Estimates, from a fitted model

For each compound: ML-estimated C12 [GPa]; ML-estimated volume per atom [Å³/atom]; ML-estimated bulk modulus [gigapascals]; ML-estimated Debye temperature [K]; ML-estimated highest zone-center phonon frequency [meV]
Si<sub>0.97</sub>Sn<sub>0.03</sub>: 58, 20.5, 90, 581, 64.7
Sb<sub>5.7</sub>Te<sub>1.3</sub>Mo<sub>3</sub>: 73, 22.5, 110, 275, 33.0
As<sub>2</sub>Mn<sub>3</sub>SeSr<sub>3</sub>O<sub>14</sub>: 55, 14.01, 80, 383, 114
SiCl3: 3.59, 29.0, 7.1, 149, 74.7
Nb<sub>0.46</sub>Mo<sub>0.54</sub> (space group Im-3m): 146, 16.55, 220, 373, 32.5
Cs<sub>3</sub>KPtCl<sub>8</sub>: 8.7, 31.2, 14, 141, 39.7
Mg<sub>0.5</sub>Nb<sub>0.5</sub>PbO<sub>3</sub>: 84, 12.95, 120, 344, 98.6
Na3Cd3BeF11: 39.2, 13.02, 57, 312, 83.3